# Predictions of a model fitted to DFT for known or invented materials (not first-principles results)

1. rhombohedral NpRb$_4$S$_8$Y$_3$ (space group R-3m): ML-r²SCAN+rVV10 electron effective mass 0.53 m_e
2. Ba5Sb2OSe (space group P4/mmm): ML-r²SCAN+rVV10 electron effective mass 0.31 m_e